ML estimates for known or invented materials:

1. La(111) on Sr-ended SrMoO3(001) (cubic perovskite structure): ML-r2SCAN+rVV10 (remark: this method failed a lab check) work of separation 1.43 J/m²
2. film of Ca(111) on β-gallia-structured Ga2O3(100): ML-r2SCAN+rVV10 (remark: this method failed a lab check) work of separation 1.59 J/m²
3. film of Mo(110) on α-silicon nitride-structured Si3N4(0001): ML-r2SCAN+rVV10 (remark: this method failed a lab check) work of separation 3.06 J/m²
4. film of Rh(001) on VSi2(11−21): ML-r2SCAN+rVV10 (remark: this method failed a lab check) work of separation 5.18 J/m²
5. film of Pt(111) on rock salt-structured TaN(001): ML-r2SCAN+rVV10 (remark: this method failed a lab check) work of separation 4.21 J/m²
6. Ni(111) on ZnF2(110) (rutile structure): ML-r2SCAN+rVV10 (remark: this method failed a lab check) work of separation 0.81 J/m²
7. film of Mo(110) on PbWO4(101): ML-r2SCAN+rVV10 (remark: this method failed a lab check) work of separation 1.06 J/m²
8. film of Rh(111) on HfGeO4(001): ML-r2SCAN+rVV10 (remark: this method failed a lab check) work of separation 1.35 J/m²